crystal  space group  system  theory  remark  result
La3Sn7/c-BN (001)  -  -  ML-r2SCAN with HSE06 band edges  this method failed a lab check  Schottky barrier to the conduction band 3.71 eV
B2Ti2O7  P21  -  ML-HSE06, on the structure from r2SCANh  -  high-frequency dielectric constant (HSE06) 4.36
melt-quenched amorphous (SiO2)0.623(Y2O3)0.299(TiO2)0.078  -  -  ML-r2SCAN meta-GGA  a learned potential made the glass  predicted band gap E_g including band-tail states 3.60 eV
P4/mmm MnPt (001) contact on R-3m CuRhO2 (01-12)  -  -  ML-r2SCAN+rVV10 with HSE06 band edges  this method failed a lab check  Schottky barrier to the conduction band 1.10 eV
AgInMo2O8  P-1  (10-1) surface  ML-r2SCAN+rVV10  -  IP 6.68 eV
Re(0001) on WC-ended W2C(110) (ζ-Fe2N structure)  -  -  ML-r2SCAN+rVV10  this method failed a lab check  interfacial work of separation 5.07 J/m2
K3Ta5O14 (potassium tantalum oxide)  P31m  -  ML-r2SCAN meta-GGA  -  static dielectric constant 49.1
Fr2TaBr6 (francium tantalum bromide)  Fm-3m  -  ML-HSE06 hybrid DFT  -  predicted bandgap energy 1.18 eV
K2ZnO2 (potassium zinc oxide)  P21/c  -  ML-r2SCAN meta-GGA  -  static dielectric constant 8.6
interface between W (110) and BaWO4 (001)  -  -  ML-r2SCAN+rVV10  this method failed a lab check  interfacial work of separation 1.29 J/m2
Cu8V7PO24  P2  -  ML-r2SCAN meta-GGA  -  hole effective mass 14.4 mₑ
a-Sr2La2O5/Si  -  -  ML-r2SCAN with hybrid band edges  a learned potential made the glass; this method failed a lab check  conduction-band offset ΔE_c (barrier for electrons) 1.24 eV
Hf-Pd-Ga-Bi compound Hf2Pd2GaBi  I-42d  at 300 K  ML-r2SCAN meta-GGA  -  isotopically pure κ_ph 7.6 W m⁻¹ K⁻¹
melt-quenched amorphous (SnO2)0.635(HfO2)0.307(In2O3)0.058  -  -  ML-r2SCAN+rVV10  a learned potential made the glass  formation energy E_f -2.32 eV atom⁻¹
ordered BeSnAs1.5P0.5  C2  -  ML-HSE06 with spin-orbit coupling where it matters, averaged at 300 K, over all directions  -  average hole effective mass (HSE06) 0.315 mₑ
LuCo4Cu2Ge2O12  P1  -  ML-r2SCAN+U and HSE06  -  static dielectric constant 11.5
InGeSbO6  P321  -  ML-r2SCAN+rVV10  -  formation energy per atom -1.82 eV atom⁻¹
CuMn2O4 (copper manganese oxide)  P21/c  V_O migration, ion charge: -2, path: the easiest  ML-r2SCAN on a learned potential's paths  -  migration energy 0.74 eV
SiO2/HfO2 (amorphous, oxide dipole layer with Sm/Eu = 75/25)  -  -  ML-r2SCAN meta-GGA  a learned potential made the glass; this method failed a lab check; the HfO2 is largely crystalline  threshold voltage shift -0.481 V
GaCr3TiSe8 (gallium chromium titanium selenide)  R3m  -  ML-r2SCAN meta-GGA  -  predicted bandgap energy 0.38 eV
I4/mmm ZrH2(112) on Fm-3m Rb2PtCl6(110)  -  -  ML-r2SCAN+rVV10 with HSE06 band edges  this method failed a lab check  Schottky barrier to the conduction band 0.54 eV
RhBa8As3Br4  R-3m  -  ML-r2SCAN+rVV10  -  hole effective mass 5.2 mₑ
Mg2HfGeC2N2  P63/mmc  -  ML-r2SCAN meta-GGA  -  bulk modulus K 171 GPa
Ca4SeS3  P2/c  (111) surface  ML-r2SCAN+rVV10  -  IP 5.06 eV